Machine-learning estimates, not calculations

ML-r2SCAN+rVV10 gives tetragonal Ca₄As₂O(001) deposited on tetragonal SnF₄(001) an ideal work of separation (W_sep) of 0.63 J/m2.

ML-r2SCAN+rVV10 gives Pmmn TaNi3(001) on P63/mmc Zr(10-10) an ideal work of separation (W_sep) of 4.51 J/m2.

ML-r2SCAN+rVV10 gives I41/a BaMoO4(101) on R-3m Ba3P2O8(01-15) an ideal work of separation (W_sep) of 0.71 J/m2.

ML-r2SCAN+rVV10 gives tetragonal TaTe₄(100) deposited on cubic Mg₂Sn(110) (remark: this method failed a lab check: work of separation) an ideal work of separation (W_sep) of 0.76 J/m2.

ML-r2SCAN+rVV10 predicts that monoclinic Ta₆S(100) deposited on hexagonal NiAs(101̄0) has an ideal work of separation (W_sep) of 2.93 J/m2.

ML-r2SCAN+rVV10 gives bcc Cr(110) deposited on tetragonal Ba₂Nb₅O₉(001) an ideal work of separation (W_sep) of 2.18 J/m2.

ML-r2SCAN+rVV10 gives orthorhombic Cu₃Sn(001) deposited on m-LaVO₄(010) (remark: this method failed a lab check: work of separation) an ideal work of separation (W_sep) of 0.49 J/m2.

ML-r2SCAN+rVV10 predicts that Ce(111) deposited on CoSi₂(110) (remark: this method has passed no lab check, and failed one on pairs that react) has a separation work of 3.51 J/m2.

ML-r2SCAN+rVV10 predicts that hexagonal Re(0001) deposited on monoclinic Nb₆C₅(021) has an ideal work of separation (W_sep) of 4.17 J/m2.

ML-r2SCAN+rVV10 predicts that body-centered cubic W(110) deposited on tetragonal Hf₂Ge(101) has an ideal work of separation (W_sep) of 4.14 J/m2.

ML-r2SCAN+rVV10 gives Pd(111) on MgTiO3(0001) (ilmenite structure) (remark: this method failed a lab check: a work of adhesion's change between two substrates) a separation work of 0.99 J/m2.

ML-r2SCAN+rVV10 gives tetragonal Nb₃Si₂(100) deposited on orthorhombic AuSn₄(110) an ideal work of separation (W_sep) of 2.82 J/m2.

ML-r2SCAN+rVV10 predicts that Y(0001) deposited on TiB(210) (remark: this method has passed no lab check, and failed one on pairs that react) has a separation work of 3.1 J/m2.

ML-r2SCAN+rVV10 predicts that Cmcm HfSi2(010) on P-3m1 La2O3(01-11) (remark: this method failed a lab check: work of separation) has an ideal work of separation (W_sep) of 1.98 J/m2.

ML-r2SCAN+rVV10 gives tetragonal CoPt(101) deposited on rhombohedral PtTe(0001) an ideal work of separation (W_sep) of 1.63 J/m2.

ML-r2SCAN+rVV10 gives tetragonal NbPd₃(101) deposited on hexagonal Na₃Sb(101̄0) (remark: this method failed a lab check: work of separation) an ideal work of separation (W_sep) of 1.55 J/m2.

ML-r2SCAN+rVV10 gives cubic Sr₃SnO(100) deposited on cubic VN(100) an ideal work of separation (W_sep) of 1.19 J/m2.

ML-r2SCAN+rVV10 predicts that cubic ScAs(100) deposited on inverse perovskite Ti₃InN(100) has an ideal work of separation (W_sep) of 2.06 J/m2.

ML-r2SCAN+rVV10 predicts that L12 Ni₃Si(100) deposited on monoclinic CuAl(112̄) has an ideal work of separation (W_sep) of 4.21 J/m2.

ML-r2SCAN+rVV10 predicts that fcc Cu(111) deposited on tetragonal TaP(001) has an ideal work of separation (W_sep) of 4.22 J/m2.

ML-r2SCAN+rVV10 predicts that I41/amd MoB(001) on Fm-3m Pd(110) has an ideal work of separation (W_sep) of 4.2 J/m2.

ML-r2SCAN+rVV10 gives orthorhombic GeSe(100) deposited on orthorhombic Sb₂Se₃(100) an ideal work of separation (W_sep) of 0.27 J/m2.

ML-r2SCAN+rVV10 gives orthorhombic InS(100) deposited on tetragonal CdGeAs₂(100) an ideal work of separation (W_sep) of 0.37 J/m2.

ML-r2SCAN+rVV10 predicts that Cmcm ZrSi(001) on R-3c IrF3(10-11) (remark: this method failed a lab check: work of separation) has an ideal work of separation (W_sep) of 3.9 J/m2.